# Values estimated by a neural network for possibly hypothetical materials (not first-principles results)

NaHSeO₄ (sodium hydrogen selenate) in P2₁/c was studied in ML-G0W0 with spin-orbit coupling, where its estimated band-gap energy equals 7.75 eV.
Tl₂PbHfS₄ in P-42₁m was studied in ML-HSE06, where its estimated band-gap energy equals 1.42 eV.
Within an ML model of an optimally tuned hybrid, BeAl₁₀O₁₆ in P1 is found to have an estimated band-gap energy of 9.24 eV.
ordered AlAs₀.₈P₀.₂ in C2 was studied in ML-HSE06, where its estimated band-gap energy equals 2.12 eV.
Within ML-HSE06, Eu₂IrAgH₆ in P-3m1 is found to have an estimated band-gap energy of 1.26 eV.
Tl₃AgBe₂F₈ in P-3m1 was studied in ML-HSE06, where its estimated band-gap energy equals 4.93 eV.
Within ML-HSE06, Ca₂LaYS₄ in P2/m is found to have an estimated band-gap energy of 0.00 eV.
Within ML-HSE06, Ca₂Er₃TlCr₂Te₁₀ in P4 (remark: 4f levels left out) is found to have an estimated band-gap energy of 0.00 eV.
Within ML-HSEsol, PbSi16Se7S16 in Cmm2 is found to have an estimated band-gap energy of 2.71 eV.
In₃₁Bi₂P₁₅O₁₆ in C2 was studied in ML-HSEsol, where its estimated band-gap energy equals 0.66 eV.
Ba₃Cr₃Cu₄SbPtS₁₂ in P-1 was studied in ML-HSE06, where its estimated band-gap energy equals 0.85 eV.
Within ML-HSE06, Mg3ZrCu9O18 in Cmmm is found to have an estimated band-gap energy of 0.28 eV.